A fitted model's guesses for materials that may not exist:

ML-r2SCAN run on La8PdSb2 in C2/m finished: lowest plasmon excitation energy = 11.1 eV
ML-r²SCAN+rVV10 run on CsBr in #225 finished: vibrational free energy at 100 K = -3.6 meV atom⁻¹
ML-r²SCAN+rVV10 run on Cs6CaO4 in P63mc, at 300 K finished: volumetric heat capacity at constant volume = 1.42 MJ/(m³ K)
ML-r2SCAN run on Ni9Cr2V in #123 finished: magnetization = 0.488 T